Learned estimates of DFT results for known or invented materials (not simulated directly).

1. RbU(PO4)2 (space group P-3m1), at 300 K: ML-r2SCAN+U κ_L (isotopically pure) 1.74 W/(m K)